In place of calculations or measurements, all entries below give a machine-learned model's estimate of what the named method would yield. Some random noise has been added.

If surrogate HSE06 is used for a complex of substitutional Al and the Cl interstitial at nearest-neighbour separation in Si (Fd-3m), the resulting binding energy (drop in energy from two distant neutral defects to one neutral pair) is about 1.7 eV.
Evaluating the neutral-state binding energy for SiGe containing the vanadium interstitial and the Zr-on-Si substitution as nearest neighbours with surrogate HSE06 gives 1.4 eV.
The surrogate r2SCAN+rVV10 relaxed separation energy per unit area for the Ir(001)/Nb2C(01-11) (anti-CdI2 structure) interface after the addition of an amount of P equivalent to 3/4 ML (remark: this method has passed no lab check, and failed one on pairs that react) is about 2.7 J/m².
With the surrogate HSE06 functional, the binding energy (drop in energy from two distant neutral defects to one neutral pair) for a complex of Pt occupying one Sr site and Mo occupying one Ti site at nearest-neighbour separation in SrTiO3 works out to about 2.4 eV.
Note that the surrogate HSE06 neutral-pair binding energy (positive when the pair is more stable than its separate neutral parts) for the nearest-neighbour configuration of substitutional N on the S site and a single Mg atom replacing Mo in bulk 2H-MoS2 is 0.1 eV.
The relaxed separation work (lower of the values for leaving the impurity on the film or on the substrate) for the NiAl(110)-on-Ti-ended aluminium diboride-type TiB2(0001) interface carrying 5.7e14 atoms/cm² of C (remark: not checked against measurements), according to surrogate r2SCAN, is 3.7 J/m2.
In the case of the Zr3In (relaxed from COD 1539279)/Si(001) interface with a substitutional Sn atom (remark: an idealized interface), the segregation energy from surrogate r2SCAN is -0.7 eV.
